Approximate values from a learned model for possibly hypothetical materials (not calculations)

crystal  theory  remark  valence band lineup (first layer measured from the second layer) [eV]
GaAs/GaAs1−xPx (x = 0.3125) heterojunction on InP(110)  ML-HSE06 + SOC  this method failed a lab check  0.06
GaAs1−xSbx (x = 0.6875)/In0.4375Al0.5625As0.75Sb0.25 heterojunction on InAs(001)  ML-HSE06 + SOC  this method failed a lab check  0.51
Zn0.8125Mg0.1875Se0.0625Te0.9375/In0.5Al0.5As0.875Sb0.125 heterojunction on GaSb(001)  ML-HSE06 + SOC  this method failed a lab check  -0.23
Al0.5625Ga0.4375Sb/In0.75Al0.25Sb on In0.375Ga0.625Sb(001)  ML-HSE06 + SOC  this method failed a lab check  -0.17
GaP1−xSbx (x = 0.3125)/In0.3125Al0.6875As0.3125Sb0.6875 heterojunction on In0.375Ga0.625As(001)  ML-HSE06 + SOC  this method failed a lab check  -0.24
InxAl1−xSb (x = 0.875)/In0.75Al0.25As0.125Sb0.875 heterojunction on CdTe(001)  ML-HSE06 + SOC  this method failed a lab check  0.07
MgSe1−xTex (x = 0.375)/HgxCd1−xTe (x = 0.6875) heterojunction on ZnTe(001)  ML-HSE06 + SOC  this method failed a lab check  -1.40
GaAs0.5625P0.4375/InP on GaAs(001)  ML-HSE06 + SOC  this method failed a lab check  0.15
GaAs0.4375P0.4375Sb0.125/In0.25Ga0.75As on GaP(001)  ML-HSE06 + SOC  this method failed a lab check  -0.10
ZnS0.375Se0.625/AlAs0.875P0.125 on GaAs(110)  ML-HSE06 + SOC  this method failed a lab check  -0.62
InxAl1−xP (x = 0.375)/InxGa1−xP (x = 0.3125) heterojunction on GaAs(001)  ML-HSE06 + SOC  this method failed a lab check  -0.38
GaAs1−xSbx (x = 0.125)/InAs1−xPx (x = 0.25) heterojunction on InP(001)  ML-HSE06 + SOC  this method failed a lab check  0.23